Rough figures, taken from calculations and perturbed at random

According to approximate HSE06, the C_O-F_O complex in monoclinic HfO2 (remark: C_O–F_O(+5) may not be converged) has a thermodynamic charge transition level (+5/+4) from the valence band of 2.66 eV.